Estimates from a network trained on simulations:

ML-r2SCAN shifted to the HSE06 gap run on Ga2Sr3As4 [Pnnm, No. 58] finished: refractive index at 589 nm (along c) = 3.68
ML-r2SCAN+rVV10 run on Mn2SbS5 [P1, No. 1] finished: elastic constant (C33) = 42 GPa
ML-r2SCAN run on AgHfNH2S2 [I-42d] finished: largest thickness coupling k2 = 0.13 %
ML-r2SCAN+U run on W12CrFe7O48 [R3, No. 146] finished: transverse sound speed = 2.19 km/s